Rough figures, taken from calculations and perturbed at random.

Next is vacancy-mediated Nb diffusion on the Co sublattice in hcp Co (P63/mmc), where approximate r2SCAN meta-GGA puts the top of the highest hop in which the guest moves at 0.2 eV.
With approximate r²SCAN+rVV10 with HSE06 band edges, the electron barrier for the Nb2CS2–monolayer phosphorene interface (remark: this method failed a lab check: a barrier's change between two contacts, against spectra) is about 0.81 eV.
Within approximate HSE06 hybrid DFT, the binding energy (positive if they attract) (N_O(-1) + H_i(+1) → N_O–H_i(0)) for N substituting for O adjacent to H at an interstitial site in A-type La2O3 comes to about 1.57 eV.
Density functional theory with approximate HSE06 hybrid DFT puts the migration barrier (within the (0 0 1) plane) for H_i diffusion in 4H-SiC (P63mc, charge state -1) at about 2.7 eV.
Entry for X1-La2SiO5 (10-1) on top of tetragonal CuBSe2 (110): approximate r²SCAN+rVV10 with HSE06 band edges valence offset (film less substrate) = about -2.39 eV.
Estimated valence offset (film less substrate) for cubic Cs2TeBr6 (111) on top of monoclinic BiO2 (111) (approximate r²SCAN+rVV10 with HSE06 band edges): about 1.64 eV.
The table lists the approximate r2SCAN meta-GGA segregation energy (from the interior of Si0.5Ge0.5) for Zn_Ge or Zn_Si at the Si0.5Ge0.5/Si(001) interface (areal density 1.69 × 10¹⁴ cm⁻²) (remark: the alloy is an ordered stand-in) as 0.0 eV.
